MnAmTiO4 (space group I4mm)
functional: ML-r2SCAN+U
effective mass of holes in the a–b plane: 8 m0

rhombohedral Cr2MnO6Ti (space group R3, no. 146)
functional: ML-r2SCAN+U
effective mass of holes in the a–b plane: 9 m0

tetragonal Cl5Rb4Tl (space group I4/m, no. 87)
functional: ML-r2SCAN+rVV10
effective mass of holes in the a–b plane: 5 m0

RbNaMgZnIn2F12 (space group P-31c)
functional: ML-DFT-r2SCAN
effective mass of holes in the a–b plane: 20 m0

hexagonal Ba6GaN5 (space group P63/mcm, no. 193)
functional: ML-DFT-r2SCAN
effective mass of holes in the a–b plane: 1.7 m0

rhombohedral As2HgK2Na2 (space group R-3m, no. 166)
functional: ML-r2SCAN+rVV10
effective mass of holes in the a–b plane: 1.8 m0

Li2KGa3F12 (space group R-3m)
functional: ML-DFT-r2SCAN
effective mass of holes in the a–b plane: 14 m0

trigonal CeI6Mn (space group P-31m, no. 162)
functional: ML-r2SCAN+U+rVV10
effective mass of holes in the a–b plane: 2.0 m0